Machine-learning estimates, not calculations

When CuZn(110) on top of andalusite-structured Al2SiO5(001) is calculated with ML-estimated r2SCAN+rVV10 (remark: this method failed a lab check: a work of adhesion's change between two substrates), the work of separation is 0.76 J m-2.
We ran ML-estimated r2SCAN+rVV10 on RuAl(110) on B-ended W2B(001) (CuAl2 structure) (remark: this method has passed no lab check, and failed one on pairs that react) and found that its work of separation is 4.36 J m-2.